All values below are estimates from a machine-learned model of what the named method would give, not calculations or measurements. Some random noise has been added.

We consider interstitial Ni at the boundary between Si(110) and a film of NiGe (MnP type) (remark: an idealized interface), for which the estimated r2SCAN interfacial segregation energy (energy at the preferred interface site, taking the semiconductor interior as zero) is -1.2 eV.
Checked the estimated r2SCAN dopant segregation energy (positive if the dopant prefers the semiconductor interior to every interface site) for a substitutional S atom where Rh3Se8 meets Si(001) (remark: an idealized interface) and got -3.0 eV.
For Ge on a host lattice site at the interface of Si(110) with an overlayer of Nb3Rh (remark: an idealized interface), we find the estimated r2SCAN energy of segregation (dopant at the optimal interface site minus dopant in the semiconductor) to be 0.3 eV.
The predicted interface segregation energy (lowest-energy interface site minus semiconductor bulk site) for interstitial O at the buried interface of Pt2Ge-covered Ge(001) (remark: an idealized interface), using estimated r2SCAN, is -0.4 eV.
Entry for the Cu interstitial at the junction of Fe (bcc) and Ge(110) (remark: an idealized interface): estimated r2SCAN interfacial segregation energy (energy at the preferred interface site, taking the semiconductor interior as zero) = -1.89 eV.
The estimated r2SCAN number for the solute segregation energy (energy with the dopant at its preferred interface site less that with it in the semiconductor) of an interstitial Nb atom placed at the YGa2-on-Si(111) interface (remark: an idealized interface) is -0.79 eV.
Property: dopant segregation energy (best interface site relative to the semiconductor interior, negative if the interface is preferred); system: an extra N atom between lattice sites at the interface of Si(110) with an overlayer of YRh5 (remark: an idealized interface); estimated r2SCAN value: about -2.36 eV.
Turning to the Ta interstitial placed at the Nb (bcc)-on-Ge(111) interface (remark: an idealized interface), the estimated r2SCAN interface segregation energy amounts to -3.8 eV.
The segregation energy (final minus initial energy as the dopant leaves the semiconductor interior for the best interface site) for Be on a host lattice site at the junction of PdGe and Si(001) (remark: an idealized interface), according to estimated r2SCAN, is about -0.8 eV.
The estimated r2SCAN result for the interface segregation energy (lowest-energy interface site minus semiconductor bulk site) of an interstitial Ni atom located at the SiGe(110)/Pt2Si boundary (remark: an idealized interface) is -1.8 eV.
Estimated r2SCAN puts the best-site segregation energy (interface minus semiconductor interior) for one Au atom in an interstitial position in the interfacial region of Sn/Ge(001) (remark: an idealized interface) at -3.3 eV.
Entry for Ir2Si on Ge(111) with C substituting for Ge at the interface (remark: an idealized interface): estimated r2SCAN minimum segregation energy (interface minus semiconductor interior, at the most favourable site) = about -0.2 eV.
Result for Ga occupying one Si site sitting between the ScGe film and the Si(110) surface (remark: an idealized interface), estimated r2SCAN level, bulk-to-interface segregation energy: -0.9 eV.
